Estimated by a model fitted to DFT

GaAs, Hf_Ga–Cu_Ga center by ML-HSE06 → E_b (Cu_Ga^{-2} + Hf_Ga^{+1} → (Cu_Ga–Hf_Ga)^{-1}, positive if bound) 0.64 eV
4H-SiC (P63mc), La on Si's site next to O on C's site by ML-estimated HSE06 → E_b (Fermi level at the valence band maximum, positive if bound) 1.45 eV
rutile (TiO2), Va_Ti–Zn_Ti center by estimated HSE06 → E_b (Zn_Ti^{-2} + Va_Ti^{-4} → (Zn_Ti–Va_Ti)^{-6}, positive if bound) -0.42 eV
bixbyite In2O3, La_In–F_O center by ML-estimated HSE06 → E_b (F_O^{+1} + La_In^{0} → (F_O–La_In)^{+1}, positive if bound) 0.16 eV
α-CaF2, Al_Ca–Ag_Ca center by ML-predicted HSE06 → E_b (Ag_Ca^{-1} + Al_Ca^{0} → (Ag_Ca–Al_Ca)^{-1}, positive if bound) 0.56 eV
alpha-quartz SiO2, Li_i–K_Si center by ML-estimated HSE06 → E_b (K_Si^{0} + Li_i^{+1} → (K_Si–Li_i)^{+1}, positive if bound) 1.39 eV
GaP, Mo_Ga–Ca_Ga center by surrogate HSE06 → E_b (neutral pair from neutral constituents, positive if bound) 1.62 eV
β-Ga2O3, Ga_i–Mg_Ga center by ML-HSE06 → E_b (neutral pair from neutral constituents, positive if bound) 4.17 eV
ferroelectric orthorhombic HfO2, Y_Hf–S_O center by ML-predicted HSE06 → E_b (S_O^{+6} + Y_Hf^{-1} → (S_O–Y_Hf)^{+5}, positive if bound) 1.32 eV
cubic Sc2O3 (Ia-3), Ba on Sc's site next to Cl on O's site by ML-HSE06 → E_b (Ba_Sc^{-1} + Cl_O^{-1} → (Ba_Sc–Cl_O)^{-2}, positive if bound) 0.39 eV
GaSb, H_i–Br_Sb center by estimated HSE06 → E_b (Br_Sb^{0} + H_i^{+1} → (Br_Sb–H_i)^{+1}, positive if bound) 1.22 eV
AlN, Ta_Al–I_N center by estimated HSE06 → E_b (I_N^{0} + Ta_Al^{-2} → (I_N–Ta_Al)^{-2}, positive if bound) 1.82 eV
monoclinic ZrO2 (P21/c, #14), Ga_Zr–Ba_Zr center by ML-HSE06 → E_b (neutral pair from neutral constituents, positive if bound) 1.72 eV
GaN, vanadium interstitial complexed with a Be interstitial by ML-estimated HSE06 → E_b (Fermi level at the valence band maximum, positive if bound) -1.92 eV
HfZrO4 (Pc, #7), Y_Zr–Sb_Hf center, an ordered alloy by ML-estimated HSE06 → E_b (Fermi level at the host's own trapped hole's level, positive if bound) 0.05 eV
2H-WSe2, Mo_W–K_W center by estimated HSE06 → E_b (K_W^{-1} + Mo_W^{0} → (K_W–Mo_W)^{-1}, positive if bound) 0.13 eV
tetragonal SrTiO3, Si_Ti–B_Ti center by surrogate HSE06 → E_b (B_Ti^{+1} + Si_Ti^{0} → (B_Ti–Si_Ti)^{+1}, positive if bound) 0.25 eV
beta-Si3N4, N_i–Se_N center by ML-estimated HSE06 → E_b (Se_N^{+1} + N_i^{+1} → (Se_N–N_i)^{+2}, positive if bound) -1.15 eV
CuAu-type InGaAs2, Sr_Ga–Sn_In center, an ordered alloy by ML-estimated HSE06 → E_b (Sn_In^{+1} + Sr_Ga^{-1} → (Sn_In–Sr_Ga)^{0}, positive if bound) 0.32 eV
rutile SnO2, Va_Sn–Zr_Sn center by ML-estimated HSE06 → E_b (Zr_Sn^{0} + Va_Sn^{-4} → (Zr_Sn–Va_Sn)^{-4}, positive if bound) 0.97 eV
c-BN, F_i–Be_B center by ML-estimated HSE06 → E_b (Be_B^{-1} + F_i^{-1} → (Be_B–F_i)^{-2}, positive if bound) -0.48 eV
zinc-blende ZnSe (F-43m), B on Zn's site next to Li on Zn's site by ML-HSE06 → E_b (B_Zn^{+1} + Li_Zn^{-1} → (B_Zn–Li_Zn)^{0}, positive if bound) 0.52 eV
zircon (ZrSiO4), Cu_i–S_O center by estimated HSE06 → E_b (S_O^{0} + Cu_i^{+1} → (S_O–Cu_i)^{+1}, positive if bound) 0.56 eV
zinc-blende SiGe (F-43m, #216), O_Ge–H_Ge center, an ordered alloy by surrogate HSE06 → E_b (H_Ge^{-1} + O_Ge^{+1} → (H_Ge–O_Ge)^{0}, positive if bound) 1.02 eV